Hf<sub>4</sub>Al<sub>3</sub>Ga<sub>3</sub>NiSe (C2, #5); ML-r2SCAN; energy by which FM order is favored over the best competing order 1 meV per magnetic atom
CaCuZn10 (Pmmm); ML-r2SCAN; avg. Im ε<sub>inter</sub> for λ from 800 to 2500 nm 43
LaEu<sub>3</sub>Co<sub>3</sub>Si<sub>12</sub>Ag (Pm, #6); ML-r2SCAN; stiffness coefficient c<sub>12</sub> 60 GPa
MgIn<sub>2</sub>SiP<sub>4</sub> (I-42m, #121); ML-r2SCAN+rVV10; cohesive energy E<sub>c</sub> 3.7 eV per atom
FeNi6Au2 (C2/m); ML-r2SCAN; spin polarization at the Fermi level -64 %
LaScOGe<sub>2</sub> (C2/m, #12); ML-r2SCAN; mass per unit volume 5.8 g cm⁻³
CaPt<sub>4</sub>Sn<sub>4</sub> (P6<sub>3</sub>/mmc, #194); ML-r2SCAN; ε″ (interband, 1.5 eV) 21
Ta<sub>3</sub>TiV<sub>8</sub> (Pmmm, #47); ML-r2SCAN; spectral reflectance R(λ) at 650 nm 60 %
Ba<sub>2</sub>Pd<sub>3</sub>PtIn<sub>2</sub> (P3m1, #156); ML-r2SCAN; spectral reflectance R(λ) at 450 nm 41 %
Sr<sub>2</sub>KSnO<sub>6</sub> (P2<sub>1</sub>/c, #14); ML-r2SCAN; Debye sound velocity v<sub>D</sub> 3.0 km s⁻¹
LiTl<sub>2</sub>AsS<sub>4</sub> (I-42m, #121), at a temperature of 300 K; ML-r2SCAN; isochoric heat capacity per unit volume 1.5 MJ/(m³ K)
ThTaGa<sub>6</sub> (Cm, #8); ML-r2SCAN+rVV10; elastic modulus 166 GPa